Output of a DFT surrogate for materials that may not exist

We ran ML-r²SCAN on La6Pd2O (space group P21/c, monoclinic) and found that its E_f is -1.03 eV per atom.